LiMg3VSi3P8 [R-3, No. 148]
functional: ML-r2SCAN
total (electronic + ionic) dielectric constant: 19.9

Al3Zn4In4Ga9B4 [P4_2/mcm, No. 132]
functional: ML-r2SCAN
resistivity ρ at 300 K: 27.1 uOhm cm

barium dysprosium oxide BaDy2O4 [Cmcm, No. 63]
functional: ML-r2SCAN
optical permittivity ε_opt: 4.00

K3Rb3InGaO6 [C2/m, No. 12]
functional: ML-r2SCAN
mh: 11.1 m_e

Sr2PtC4O10 [P222_1, No. 17]
functional: ML-r2SCAN
mh: 6.8 m_e

P63/mmc AlTi4N3(0001) on Pnma LaYO3(110)
functional: ML-r²SCAN+rVV10 with HSE06 band edges
remark: this method failed a lab check
electron injection barrier: 2.08 eV

HgxZn1−xSe (x = 0.1875)/Zn0.6875Cd0.3125S0.4375Se0.5625, strained to Si (001)
functional: ML-HSE06+SOC
remark: this method failed a lab check
band offset CBM(Zn0.6875Cd0.3125S0.4375Se0.5625) − CBM(Hg0.1875Zn0.8125Se): 0.17 eV

H5AgIn4Al2Se12 [I-4, No. 82]
functional: ML-r2SCAN
K0: 25.0 GPa

CuCa/HfO2 gate stack, interfacial oxygen 7 nm⁻²
functional: ML-r2SCAN
remark: a learned potential made the glass; this method failed a lab check
EWF: 3.52 eV

Sc6Si10O29 [P-1, No. 2]
functional: ML-r2SCAN
mh: 10.4 m_e

BaSi2O5 [Cmce], at 300 K
functional: ML-r2SCAN
isotopically pure lattice thermal conductivity: 6.2 W m-1 K-1

K3Ce3ThSe8 [R-3m]
functional: ML-HSE06
predicted bandgap energy: 2.79 eV

amorphous La49Ti27Bi24 oxide
functional: ML-r²SCAN+rVV10
remark: a learned potential made the glass
formation energy per atom: -3.11 eV/atom

calcium iridium antimonide Ca2IrSb2 [C2/m, No. 12]
functional: ML-r²SCAN+rVV10
free-carrier plasma frequency: 2.90 eV

Sr4P2O9 [P-3c1, No. 165]
functional: ML-r2SCAN
K0: 88 GPa

LaGaO3/Ba0.5Sr0.5Sn0.5Ti0.5O3 on KTaO3(001)
functional: an ML model of a dielectric-dependent hybrid+SOC
remark: this method failed a lab check
band offset CBM(Ba0.5Sr0.5Sn0.5Ti0.5O3) − CBM(LaGaO3): -0.48 eV